ML-DFT-r2SCAN predicts that amorphous Ta93Sr7 oxynitride with 48% N (remark: a learned potential made the glass) has an ε(0) of 24.7.
ML-DFT-r2SCAN predicts that La–Si–Sr–O glass (16.8 at.% La, 13.6 at.% Si, 8.6 at.% Sr and 61 at.% O) (remark: a learned potential made the glass) has an ε(0) of 15.1.
ML-DFT-r2SCAN predicts that the (001) surface of La3AsTe2 in I4/mmm has a work function Φ of 2.69 eV.
ML-r2SCAN with hybrid band edges predicts that a-Al0.8Ge0.2Se1.6 on a 4H-SiC substrate (remark: a learned potential made the glass; this method failed a lab check) has an electron barrier from 4H-SiC into Al0.8Ge0.2Se1.6 of 0.57 eV.
ML-DFT-r2SCAN gives Y3Sc5BiS9 in R3m a plasma frequency ωp of 2.95 eV.
an ML model of a learned potential predicts that Si–Ti–La–O–N glass (19.4 at.% Si, 13.4 at.% Ti, 4.5 at.% La, 43.9 at.% O and 18.8 at.% N) has a density of 3.73 g/cm³.
ML-DFT-r2SCAN gives Ti5Nb3Al2B8 in Pna21 an electrical resistivity at 300 K of 26.4 micro-ohm cm.
ML-r2SCAN+rVV10 with HSE06 band edges predicts that P6/mmm SrPd5(10-10) on I-42d CdSnAs2(100), fit 2 (remark: this method failed a lab check) has an n-type SBH of -0.18 eV.
ML-r2SCAN+U+rVV10 predicts that the VSiF6(001) surface in P-1 has an IP of 5.44 eV.
ML-r2SCAN+rVV10 predicts that a V_In^{0} center in C2H4In2F2 in P3 (In-rich) has a ΔEf of 2.65 eV.
ML-DFT-r2SCAN gives the NbGe2/CdSe(000-1) interface an interface energy E_int of 1.07 J/m2.
ML-RPBE predicts that the PtBe(111) surface in Pm-3m has a ΔE_H (RPBE) of -0.23 eV.
ML-r2SCAN+rVV10 predicts that a NbSe2 contact to WSSe monolayer (Se side down) has an unrelaxed interfacial cleavage energy of 0.32 J/m2.
ML-r2SCAN with HSE06 band edges gives a Li_Zn center in zinc(II) sulfide (ZnS) in R3m (remark: further charges may be stable) an acceptor ionization energy (0/-1) of 0.29 eV.
ML-DFT-r2SCAN predicts that CoNiFeZr glass (atomic ratio Co:Ni:Fe:Zr = 32:28:26:14) (remark: a learned potential made the glass; the modulus is about 15% above a fully relaxed glass's) has a Young's modulus of 134 GPa.
ML-r2SCAN with hybrid band edges gives a-Mg0.7Al0.3O1.15 on a Si3Ge substrate (remark: a learned potential made the glass; this method failed a lab check) an electron barrier from Si3Ge into Mg0.7Al0.3O1.15 of 1.79 eV.
ML-DFT-r2SCAN predicts that the Hg2GeO4(013) surface in Pnma has an IP of 6.90 eV.
ML-DFT-r2SCAN gives Ba3La3Si7Rh8 in P63/mmc a bulk modulus B0 of 78 GPa.
ML-HSE06 + spin-orbit coupling predicts that the junction between AlAs0.75P0.25 and Ge, coherently strained to (001)-oriented GaP (remark: this method failed a lab check) has a hole barrier from AlAs0.75P0.25 into Ge of -1.42 eV.
ML-r2SCAN+rVV10 predicts that P63/mmc Ti(0001) on Fdd2 Sr3P4(010) (remark: this method failed a lab check) has an ideal work of separation of 2.55 J/m2.
ML-DFT-r2SCAN predicts that the Hf_Zr–Zr_Hf double antisite in ZrHfN in P4/nmm (charge: 0) has an antisite pair formation energy (nearby sites) of 0.12 eV.
ML-DFT-r2SCAN gives ordered BaSi0.5Sn0.5B2O6 in P21/c a CBM effective mass of 0.72 m_0.
ML-r2SCAN with HSE06 band edges gives a Sr_i center in Sr2CaO3 in Pnma (remark: further charges may be stable) a trap level Et − Ev (+1/0) of 4.80 eV.
ML-DFT-r2SCAN predicts that MgCu2Ge in Cmcm (remark: without LO-TO splitting) has a highest-frequency Γ mode without LO–TO splitting of 262 cm⁻¹.
ML-DFT-HSE06 predicts that Sr2YPdO6 in P21/c has a predicted Eg of 0.00 eV.
ML-r2SCAN+rVV10 predicts that Ac3SnI3 in I4132 has a predicted Eg of 0.00 eV.
an ML model of a learned potential predicts that amorphous Ge24Ga11Se47S18 has a density of 3.94 g/cm³.
ML-DFT-r2SCAN predicts that Sc3Cr9Ge3S in Pmmm has a predicted Eg of 0.00 eV.
ML-r2SCAN+rVV10 gives Rb2MoO2S2 in P21/c (remark: without LO-TO splitting) a highest-frequency Γ mode without LO–TO splitting of 912 cm⁻¹.
ML-DFT-HSE06 gives AgBi(SO4)2 in R-3 a predicted Eg of 5.12 eV.
ML-r2SCAN+rVV10 on a learned potential's paths gives diffusion of interstitial S in Mg2BeS3 in Cc (path: the easiest) an activation energy for migration of 0.44 eV.
ML-r2SCAN, quasi-harmonic to first order gives Hf2ZrZn12N12 in P-3m1 a r2SCAN-calculated average linear thermal expansivity at T = 300 K of 9.7 ×10⁻⁶ K⁻¹.